# Machine-learning estimates (not calculations)

When Cl1 H2 O2 Y1 [P2<sub>1</sub>/m] is calculated with ML-r2SCAN+rVV10, the hole density of states mass is 2.3 m_e.